Estimates for ideal, clean interfaces

## ZrTe(10-11) [P-6m2]/Rb<sub>2</sub>S<sub>3</sub>(100) [Cmc2<sub>1</sub>]
ML-r2SCAN+rVV10 results
remark: this method failed a lab check: work of separation
W<sub>sep</sub>: 2.14 J/m²

## Na(111) [Im-3m]/BaSnO<sub>3</sub>(110) [Pm-3m]
ML-r2SCAN+rVV10 results
remark: this method failed a lab check: work of separation
W<sub>sep</sub>: 1.44 J/m²